# Estimates from a network trained on simulations

compound	space group	case	method	remark	result
Ti2PdBe	P4/mmm	-	ML-r²SCAN	-	root-mean-square Fermi velocity 3.8 ×10⁵ m/s
Ga2Ni4Zr4SbAs	C2	-	ML-r²SCAN	-	volumetric mass density 7.7 g/cm³
AlAgSiO4	C2	-	ML-HSE	-	n 1.63
InCo4La8	C2/m	-	ML-r²SCAN	-	bulk modulus B 34 GPa
ordered Cd3In0.5Al0.5	P4/mmm	-	ML-r²SCAN	-	average volume per atom 22 A^3/atom
AuDyAs	P6_3mc	-	ML-r²SCAN	-	stiffness matrix element C12 103 GPa
CuRh3	Imm2	-	ML-r²SCAN	-	stiffness matrix element C12 170 GPa
CsLu(NO3)Cl3	P21/c	-	ML-r2SCAN with spin–orbit coupling	-	SOC-induced conduction-band spin splitting 0 meV
CoGeB2O6	Pmm2	-	ML-r2SCAN+U	-	bulk modulus B 193 GPa
AlRu3Si5	Cmm2	-	ML-r²SCAN	-	density of states at the Fermi level 0.19 per eV per atom
Sr2Mg3B2Pt2W	Pc	-	ML-r²SCAN	-	hyperbolic bandwidth 0.00 eV
Ti8N4O3	C2/m	-	ML-r²SCAN	-	reflectivity (450 nm) 61 %
Bi3SnZr2Y15Te17	I4/mmm	-	ML-r2SCAN+rVV10	-	light transmittance τv of a 10 nm layer 57 %
Sn2InRhCo2	Cmmm	-	ML-r²SCAN	-	interband ε2 at 0.5 eV 49
PdNiMo	Imm2	-	ML-r²SCAN	-	stiffness matrix element C44 131 GPa
Zn4Pd3	R-3m	-	ML-r²SCAN	-	average volume per atom 15 A^3/atom
In4CoNd	Pmma	-	ML-r²SCAN	-	θ_Debye 261 K
Au2Zn2Ca12LiSr3	P3m1	-	ML-r²SCAN	-	reflectivity (633 nm) 72 %
Rb2KPaSe4	P2/m	-	ML-r2SCAN+rVV10	-	cohesive energy of the solid 4.1 eV/atom
CdAl2ZrMg12	P4/mmm	-	ML-r²SCAN	-	absorption cross section per particle volume (C_abs/V) for a small sphere immersed in water, 700 to 1350 nm 2.8 μm²/μm³
ordered Sr0.75Ca0.25I2	R-3m	-	ML-r2SCAN+rVV10 shifted to the HSE06 gap	-	ordinary refractive index at 589 nm 1.9
Nb2RhSr	P4/mmm	-	ML-r²SCAN	probably metallic, and in good metals electrons carry most of the heat	lower limit of lattice thermal conductivity 0.61 W/(m K)
Mn4YSe8	R-3m	-	ML-r2SCAN+rVV10	-	minimum plasma frequency 1.7 eV
TaRhO4	P2_12_12	-	ML-r2SCANh	-	estimated minimum direct band gap 2.5 eV
Sr4FeCoSi8Au6	Cm	-	ML-r²SCAN	-	Poisson ratio (ν) 0.30
MgSb	P4_2/mnm	T = 300 K	ML-r²SCAN	-	volumetric heat capacity at constant volume 1.2 MJ/(m³ K)
NpSc5N6	C2/m	-	ML-r²SCAN	-	volumetric mass density 6.3 g/cm³
La2SbCu	P4/mmm	-	ML-r²SCAN	-	stiffness matrix element C66 34 GPa
Au8Ag16Zn12Sr3	P-6m2	-	ML-r²SCAN	-	interband ε2 at 1.5 eV 18
YAuZn	Pnma	-	ML-r²SCAN	-	maximum phonon wavenumber 189 cm⁻¹
Be7CdAs8O28	P1	-	ML-GGA-PBEsol	-	Young's modulus E 100 GPa
CaP2O6N2H6	P21/c	-	ML-r²SCAN	-	effective longitudinal optical phonon frequency 58 meV